| Compound | Space group | Case | Theory | Remark | Result |
|---|---|---|---|---|---|
| lutetium scandate | R-3 | - | ML-r²SCAN | - | bulk modulus B0 175 GPa |
| Y2O2Po | P-3m1 | Cl_O center, under the most favorable growth conditions for the defect | ML-r²SCAN with HSE06 band edges | further charges may be stable | ΔHf (EF = E_VBM + Eg/2) 1.6 eV |
| HgCu2GeSe3S | P-42m | - | ML-r²SCAN | - | bulk modulus B0 66 GPa |
| LaPt3Zn2 | P6/mmm | - | ML-r²SCAN | - | unscreened plasma frequency 5.2 eV |
| Ag7Rb16CsH24 | C2/c | - | ML-r²SCAN | - | CBM effective mass 0.8 m_0 |
| a-SiO2/(Li,Nb)Ox/a-HfO2 (Li:Nb = 75:25 in the interlayer) | - | - | ML-r²SCAN | a learned potential made the glass; this method failed a lab check; the HfO2 is largely crystalline | change in threshold voltage -0.80 V |
| β-Al1.5Ga0.5O3/β-Al0.25In0.25Ga1.5O3 heterostructure, pseudomorphic on β-Al0.75Ga1.25O3(010) | - | - | an ML model of a dielectric-dependent hybrid + spin-orbit coupling | this method failed a lab check | ΔEv (β-Al1.5Ga0.5O3 relative to β-Al0.25In0.25Ga1.5O3) -0.2 eV |
| PdIn/GaAs(110) Schottky junction | - | - | ML-r²SCAN | - | interface energy per unit area 0.9 J/m2 |
| AlNbSn2 | Fm-3m | - | ML-r²SCAN | - | bulk modulus B0 93 GPa |
| Fr4MgF6 | R-3c | (11-20) surface | ML-r²SCAN+rVV10 | - | ionization potential 5.7 eV |
| V2PdS6 (2L) | - | - | ML-r²SCAN+rVV10 | this method failed a lab check | separation work 0.37 J/m2 |
| amorphous Ta42Hf42Si16 oxide | - | - | ML-r²SCAN+rVV10 | a learned potential made the glass | density (d) 7.4 g/cm³ |
| a-Ta0.86In0.14O2.36 | - | - | ML-r²SCAN with HSE06's shift | a learned potential made the glass; this method failed a lab check | predicted Tauc optical gap 4.6 eV |
| Al2CmN3 | Cmc2_1 | V_N^{×} center, μ_N at the N-rich limit | ML-r²SCAN | - | ΔEf 4.4 eV |
| GaAs/Si0.3125Ge0.65625Sn0.03125 heterostructure, pseudomorphic on GaAs(001) | - | - | ML-HSE06 + spin-orbit coupling | this method failed a lab check | ΔEc (Si0.3125Ge0.65625Sn0.03125 relative to GaAs) 0.0 eV |
| arsenic | R-3m | isolated Fe impurity | ML-r²SCAN+rVV10 | - | enthalpy of dissolution of the solute from its elemental form 1.2 eV |
| Cd5Se4S | I-4 | - | ML-TASK | - | predicted band-gap energy 2.1 eV |
| WN(10-10)/TiO2(101) [I4_1/amd] junction | - | - | ML-r²SCAN+rVV10 | this method failed a lab check | interface separation energy 0.9 J/m2 |
| NaTiO5P | P2_1/c | (10-1) surface plane, from the bulk band edges | ML-HSE06 | - | ionization potential 8.8 eV |
| SrZnC2O6 | R3 | - | ML-HSE06 | - | predicted band-gap energy 5.9 eV |
| Na(110)/anatase-type TiO2(101) | - | - | ML-r²SCAN+rVV10 with HSE06 band edges | - | n-type Schottky barrier -0.1 eV |
| ThBeSbN | P4/nmm | - | ML-r²SCAN | - | E_f -1.2 eV atom⁻¹ |
| Hg0.5625Cd0.3125Mg0.125Te/CdS0.1875Se0.3125Te0.5 heterostructure, pseudomorphic on CdS0.3125Te0.6875(001) | - | - | ML-HSE06 + spin-orbit coupling | this method failed a lab check | ΔEc (CdS0.1875Se0.3125Te0.5 relative to Hg0.5625Cd0.3125Mg0.125Te) 0.2 eV |
| Ca2Mn3CuGe4 | P-4m2 | - | ML-r²SCAN | - | E_f -0.5 eV atom⁻¹ |
| Sn4SSe3 | Pm | - | ML-r²SCAN+rVV10 | - | CBM effective mass 0.3 m_0 |
| As2Se3(010) covered by Cu2CdSiTe4(103) | - | - | ML-r²SCAN+rVV10 with HSE06 band edges | - | ΔEv (Cu2CdSiTe4 relative to As2Se3) 0.9 eV |
| Bi5SrO9 | P1 | Bi_i center | ML-HSE06 | further charges may be stable | acceptor ionization energy (0/-) 1.5 eV |
| Pb6Cr2TiO15 | P2_1/c | Na_i center | an ML model of the study of a defect (r²SCAN, against HSE06's band edges, with one trapped carrier's self-interaction removed) | further charges may be stable | defect formation energy at mid-gap under the most favorable growth conditions 0.8 eV |
| ZnMgO2 | C2/c | - | ML-r²SCAN | without LO-TO splitting | highest Γ-point phonon frequency 575 1/cm |
| GaNiSr | Pmma | - | ML-r²SCAN | - | shear modulus 24 GPa |
| W(110)/polar orthorhombic hafnia-type ZrO2(210) | - | - | ML-r²SCAN+rVV10 | this method failed a lab check | work of interfacial separation per unit area 1.7 J/m2 |
| Ba5Ta4O15(0001) covered by SrF2(111) | - | - | ML-r²SCAN+rVV10 with HSE06 band edges | - | ΔEv (SrF2 relative to Ba5Ta4O15) -3.0 eV |